Machine-learning estimates for materials that may not exist (not simulated directly):

We ran ML-r²SCAN+rVV10 on K2CeBr2Cl4(010) in C2/m (from the bulk band edges) and found that its electron affinity (EA) is 5.5 eV.
We ran ML-r²SCAN+U on MgSeO4 in P3121 and found that its estimated min. direct gap is 4.7 eV.
When ordered Si2Ga0.5Al0.5 in C2/m is calculated with ML-r2SCAN, the mean imaginary dielectric constant ε₂ due to interband transitions at wavelengths of 800 to 2500 nm is 11.
When Sr2CaSe3 in Immm (at 300 K) is calculated with ML-r²SCAN+rVV10, the 100 × κ_C/(κ_P + κ_C) is 2.
When Ba4Nb4O11 in P4/mmm is calculated with ML-r2SCAN, the bulk/shear modulus ratio is 1.8.
We ran ML-r2SCAN on Ca2Cu3Si in Fmmm and found that its perceptual lightness L* is 84.
We ran ML-r²SCAN+rVV10 on β-HfNI (evaluated at temperature T = 300 K) and found that its phononic thermal diffusivity is 8 mm²/s.
We ran ML-r2SCAN on Hf2Cu4IrAl in P-3m1 and found that its ρ_0λ along the best axis is 12 ×10⁻¹⁶ Ω m².